A fitted model's guesses (not simulated directly).

SiO2/HfO2 (amorphous, oxide dipole layer with Ge/Sn = 50/50, Ge + Sn dose: 3.6×10¹⁴ atoms/cm²)
functional: ML-r²SCAN
remark: a learned potential made the glass; this method failed a lab check; the HfO2 is largely crystalline
shift in threshold voltage: -0.062 V

amorphous Hf46Zn43Zr11 oxide
functional: ML-r²SCAN+rVV10
remark: a learned potential made the glass
Young's modulus: 123 GPa

β-Al1.25In0.25Ga0.5O3/β-Al0.75In0.5Ga0.75O3 on β-Al1.25Ga0.75O3(−201)
functional: an ML model of a dielectric-dependent hybrid + SOC
remark: this method failed a lab check
valence band discontinuity ΔE_v (positive if higher in β-Al1.25In0.25Ga0.5O3): -0.44 eV

BaCaV2O7 (space group P2_1/c)
functional: ML-r²SCAN
remark: without LO-TO splitting
maximum zone-center phonon frequency (no LO-TO splitting): 963 cm⁻¹

Si15.7Ta14.1Y2.2O63.9N4.1 glass
functional: ML-HSE06
remark: a learned potential made the glass
estimated E_gap (incl. tail states): 4.38 eV

Pt3Bi gate on a-Al2O3
functional: ML-r²SCAN
remark: a learned potential made the glass
ideal work of separation with unrelaxed surfaces: 0.40 J m⁻²

Ca5Al2Sb6 (space group Pbam), antimony vacancy defect
functional: ML-r²SCAN+rVV10 with HSE06 band edges
remark: further charges may be stable
E(−1/0) - E_VBM: 0.44 eV

MgNiPdSb (space group P4/nmm)
functional: ML-r²SCAN
orientation-averaged linear expansion coefficient α(300 K): 20.9 10⁻⁶/K